Machine-learning estimates, not calculations

crystal  case  functional  remark  (4+/3+) CTL above the VBM [eV]
monoclinic HfO<sub>2</sub>  Be–N defect pair (Be<sub>i</sub>–N<sub>i</sub>)  ML-estimated HSE  shallow levels aren't counted  1.42